{"compound": "amorphous Mg16Se31Te37S16", "method": "ML-r2SCAN with HSE06's shift", "remark": "a learned potential made the glass; this method failed a lab check", "predicted Tauc gap [eV]": 0.9}